Calculated results with some random noise added

crystal  symmetry  case  theory  remark  result
C-type yttrium oxide  -  N–Si complex (N_O–Si_Y)  approximate hybrid DFT (HSE06)  -  pairing energy (positive means attraction) for (N_O–Si_Y) (q = 0) from N_O (q = -1) + Si_Y (q = +1) 1.16 eV
magnesium oxide  Fm-3m, #225  B–B complex (B_Mg–B_Mg)  approximate hybrid DFT (HSE06)  -  pairing energy (positive means attraction) for (B_Mg–B_Mg) (q = -1) from B_Mg (q = -1) + B_Mg (q = 0) 4.51 eV
ZrSiO4  I41/amd  interstitial H next to interstitial H  approximate hybrid DFT (HSE06)  -  pairing energy (positive means attraction) for (H_i–H_i) (q = -2) from H_i (q = -1) + H_i (q = -1) -0.52 eV
diamond cubic Si  Fd-3m  Au on Si's site next to interstitial O  approximate hybrid DFT (HSE06)  -  pairing energy (positive means attraction) for Fermi energy at the valence band edge 0.83 eV
HfZrO4  Pc  F on O's site next to Si on Hf's site, an ordered alloy  approximate hybrid DFT (HSE06)  some electrons of F_O–Si_Hf(-2) may be the host's own; some electrons of Si_Hf(-2) may be the host's own  pairing energy (positive means attraction) for (F_O–Si_Hf) (q = -2) from F_O (q = 0) + Si_Hf (q = -2) 0.99 eV
wurtzite zinc oxide  P6_3mc, #186  S–vacancy complex (S_O–V_Zn)  approximate hybrid DFT (HSE06)  S_O–v_Zn can rearrange into a lower defect  pairing energy (positive means attraction) for neutral pair from neutral constituents 2.34 eV
zincblende indium phosphide  F-43m, #216  vacancy–vacancy complex (V_In–V_P)  approximate hybrid DFT (HSE06)  v_In(0) can rearrange into a lower defect; the host may rearrange around v_In(0); v_In can rearrange into a lower defect  pairing energy (positive means attraction) for neutral pair from neutral constituents 3.16 eV
4H-silicon carbide  P6_3mc, #186  Al–O complex (Al_Si–O_i)  approximate hybrid DFT (HSE06)  -  pairing energy (positive means attraction) for (Al_Si–O_i) (q = -3) from Al_Si (q = -1) + O_i (q = -2) -0.71 eV